These calculated values have been blurred a little, so none is exact

approximate HSE06 gives the Mg_Al-Zn_Al complex in α-Al2O3 a transition level below conduction band (0/-1) of 7.52 eV.
approximate HSE06 gives one Cu atom in an interstitial position directly beside the Ca-on-Hf substitution in monoclinic HfO2 a position of the 0/-1 level above the VBM of 2.57 eV.
approximate HSE06 predicts that Sn on Si's site next to Te on Si's site in silicon has a neutral complex dissociation energy of 0.07 eV.
approximate HSE06 predicts that the nearest-neighbour pair of one Mg atom in place of a host Zr atom and one Mg atom in place of a host Zr atom in monoclinic ZrO2 (remark: the host may rearrange around Mg_Zr–Mg_Zr(-1)) has a transition level below conduction band (-1/-2) of 3.53 eV.
approximate HSE06 predicts that the Si-on-C substitution with the C vacancy as its nearest neighbour in 4H-SiC (space group P63mc) (remark: Si_C–v_C(-2) can rearrange into a lower defect; Si_C–v_C can rearrange into a lower defect) has a ε(-1/-2) − E_V of 2.78 eV.
approximate HSE06 gives lithium at a gallium site in wurtzite GaN a ε(+1/0) referenced to the valence band edge of 0.32 eV.
approximate HSE06 predicts that a nearest-neighbor pair of Zn on the Al site and a C atom occupying a N site in wurtzite AlN (space group P63mc) (remark: C_N–Zn_Al(+4) can rearrange into a lower defect; C_N–Zn_Al(+4) may not be converged; C_N–Zn_Al(+3) has rearranged away from the named sites) has a charge transition level (+4/+3) below the conduction band minimum of 4.75 eV.